Values estimated by a neural network for materials that may not exist (not calculations).

| formula | symmetry | theory | refractive index at 589 nm |
|---|---|---|---|
| Li2InBS4 | I-4, tetragonal | ML-r2SCAN shifted to the HSE06 gap | 2.29 |